Output of a DFT surrogate for materials that may not exist.

Q: What does ML-r2SCAN with HSE06's shift give for glassy Al2O3–HfO2 (47.1 mol% Al2O3, 52.9 mol% HfO2) (remark: a learned potential made the glass; this method failed a lab check)?
A: The predicted E_Tauc is 5.83 eV.

Q: What does ML-r2SCAN with HSE06's shift give for amorphous Si63Y22Ti15 oxynitride with 39% N (remark: a learned potential made the glass; this method failed a lab check)?
A: The predicted E_Tauc is 3.59 eV.

Task: estimate the ML-r2SCAN with HSE06's shift result for glassy Al2O3–P2O5 (84 mol% Al2O3, 16 mol% P2O5) (remark: a learned potential made the glass; this method failed a lab check).
Answer: predicted E_Tauc 6.05 eV

Task: estimate the ML-r2SCAN with HSE06's shift result for glassy Ta2O5–La2O3–BaO (48.6 mol% Ta2O5, 41.9 mol% La2O3, 9.5 mol% BaO) (remark: a learned potential made the glass; this method failed a lab check).
Answer: predicted E_Tauc 5.09 eV

Task: estimate the ML-r2SCAN with HSE06's shift result for glassy Ge9P6Se57S28 (at.%) (remark: a learned potential made the glass; this method failed a lab check).
Answer: predicted E_Tauc 1.81 eV

Task: estimate the ML-r2SCAN with HSE06's shift result for glassy Ge8Si9Se83 (at.%) (remark: a learned potential made the glass; this method failed a lab check).
Answer: predicted E_Tauc 1.65 eV

Q: What does ML-r2SCAN with HSE06's shift give for amorphous La57Si29Hf14 oxide (remark: a learned potential made the glass; this method failed a lab check)?
A: The predicted E_Tauc is 5.76 eV.

Q: What does ML-r2SCAN with HSE06's shift give for glassy Hf0.68Zr0.26La0.06O1.24N0.48 (remark: a learned potential made the glass; this method failed a lab check)?
A: The predicted E_Tauc is 3.58 eV.

Task: estimate the ML-r2SCAN with HSE06's shift result for amorphous Si87Al9Y4 oxide (remark: a learned potential made the glass; this method failed a lab check).
Answer: predicted E_Tauc 7.00 eV

Task: estimate the ML-r2SCAN with HSE06's shift result for glassy Ga9Te13Se78 (at.%) (remark: a learned potential made the glass; this method failed a lab check).
Answer: predicted E_Tauc 1.08 eV

Q: What does ML-r2SCAN with HSE06's shift give for glassy Si0.49Zr0.31Al0.2O0.49N0.94 (remark: a learned potential made the glass; this method failed a lab check)?
A: The predicted E_Tauc is 3.54 eV.

Task: estimate the ML-r2SCAN with HSE06's shift result for glassy Si0.74B0.26O1.27N0.4 (remark: a learned potential made the glass; this method failed a lab check).
Answer: predicted E_Tauc 5.65 eV